Approximate values from a learned model for possibly hypothetical materials

At the ML-r²SCAN+rVV10 with HSE06 band edges level, monolayer SnS2/Cu(111) (remark: this method failed a lab check) shows an electron barrier of 0.3 eV.

At the ML-r²SCAN+rVV10 with HSE06 band edges level, monolayer SnSe2/VN(100) (remark: this method failed a lab check) shows an electron barrier of 0.0 eV.

At the ML-r²SCAN+rVV10 with HSE06 band edges level, monolayer MoSi2N4/Ru(0001) (remark: this method failed a lab check) shows an electron barrier of 0.3 eV.

According to ML-r²SCAN+rVV10 with HSE06 band edges, monolayer MoSSe (Se side down)/Al(100) (remark: this method failed a lab check) has an electron barrier of 0.8 eV.

At the ML-r²SCAN+rVV10 with HSE06 band edges level, monolayer antimonene on Re(0001) (remark: this method failed a lab check) shows an electron barrier of 0.8 eV.

At the ML-r²SCAN+rVV10 with HSE06 band edges level, monolayer PdSe2 on VN(100) (remark: this method failed a lab check) shows an electron barrier of 0.6 eV.

According to ML-r²SCAN+rVV10 with HSE06 band edges, monolayer SnSe/Td-MoTe2 (remark: this method failed a lab check) has an electron barrier of 1.4 eV.

At the ML-r²SCAN+rVV10 with HSE06 band edges level, monolayer antimonene/Cr(110) (remark: this method failed a lab check) shows an electron barrier of 0.8 eV.

At the ML-r²SCAN+rVV10 with HSE06 band edges level, monolayer WSi2N4/Ru(0001) (remark: this method failed a lab check) shows an electron barrier of 1.0 eV.

According to ML-r²SCAN+rVV10 with HSE06 band edges, monolayer PtS2 on TaS2 (remark: this method failed a lab check) has an electron barrier of 1.7 eV.

At the ML-r²SCAN+rVV10 with HSE06 band edges level, monolayer ZrS3/PdTe2 (remark: this method failed a lab check) shows an electron barrier of 0.2 eV.

According to ML-r²SCAN+rVV10 with HSE06 band edges, monolayer WSSe (Se side down) on In(001) (remark: this method failed a lab check) has an electron barrier of 0.8 eV.

According to ML-r²SCAN+rVV10 with HSE06 band edges, monolayer arsenene on Pb(111) (remark: this method failed a lab check) has an electron barrier of 0.6 eV.

According to ML-r²SCAN+rVV10 with HSE06 band edges, monolayer TiS3 on Co(0001) (remark: this method failed a lab check) has an electron barrier of 0.1 eV.

At the ML-r²SCAN+rVV10 with HSE06 band edges level, monolayer PtS2/HfN(100) (remark: this method failed a lab check) shows an electron barrier of 1.0 eV.

According to ML-r²SCAN+rVV10 with HSE06 band edges, monolayer SnSe2/Sb(0001) (remark: this method failed a lab check) has an electron barrier of 0.1 eV.

At the ML-r²SCAN+rVV10 with HSE06 band edges level, monolayer SnSe2/Ti2CCl2 (remark: this method failed a lab check) shows an electron barrier of 0.2 eV.

According to ML-r²SCAN+rVV10 with HSE06 band edges, monolayer ZrS3/CoSi2(111) (remark: this method failed a lab check) has an electron barrier of 0.4 eV.

According to ML-r²SCAN+rVV10 with HSE06 band edges, monolayer MoTe2/NbC(100) (remark: this method failed a lab check) has an electron barrier of 0.3 eV.

According to ML-r²SCAN+rVV10 with HSE06 band edges, monolayer GaTe/Re(0001) (remark: this method failed a lab check) has an electron barrier of 0.6 eV.

At the ML-r²SCAN+rVV10 with HSE06 band edges level, monolayer ZrSe2/Co(0001) (remark: this method failed a lab check) shows an electron barrier of 0.3 eV.

At the ML-r²SCAN+rVV10 with HSE06 band edges level, monolayer MoS2/PtTe2 (remark: this method failed a lab check) shows an electron barrier of 0.4 eV.

At the ML-r²SCAN+rVV10 with HSE06 band edges level, monolayer ZrS2/TiC(100) (remark: this method failed a lab check) shows an electron barrier of 0.3 eV.

At the ML-r²SCAN+rVV10 with HSE06 band edges level, monolayer SnSe/CoSi2(111) (remark: this method failed a lab check) shows an electron barrier of 1.0 eV.

According to ML-r²SCAN+rVV10 with HSE06 band edges, monolayer MoSSe (S side down)/Pb(100) (remark: this method failed a lab check) has an electron barrier of 0.3 eV.

At the ML-r²SCAN+rVV10 with HSE06 band edges level, monolayer SnO/TaN(100) (remark: this method failed a lab check) shows an electron barrier of 1.5 eV.

According to ML-r²SCAN+rVV10 with HSE06 band edges, monolayer antimonene on Ir(111) (remark: this method failed a lab check) has an electron barrier of 1.0 eV.

According to ML-r²SCAN+rVV10 with HSE06 band edges, monolayer PbI2/Pd(100) (remark: this method failed a lab check) has an electron barrier of 1.0 eV.

According to ML-r²SCAN+rVV10 with HSE06 band edges, monolayer WSe2/Ni(110) (remark: this method failed a lab check) has an electron barrier of 0.8 eV.

At the ML-r²SCAN+rVV10 with HSE06 band edges level, monolayer antimonene/Cu(100) (remark: this method failed a lab check) shows an electron barrier of 0.7 eV.

According to ML-r²SCAN+rVV10 with HSE06 band edges, monolayer BiOBr/TiC(100) (remark: this method failed a lab check) has an electron barrier of -0.2 eV.

According to ML-r²SCAN+rVV10 with HSE06 band edges, monolayer arsenene/Pt(110) (remark: this method failed a lab check) has an electron barrier of 0.9 eV.